Surrogate-model predictions

cubic YRh2(110)/orthorhombic MgSiN2(010) by ML-r²SCAN+rVV10 (remark: this method failed a lab check: work of separation) => ideal work of separation (W_sep) 2.07 J m⁻²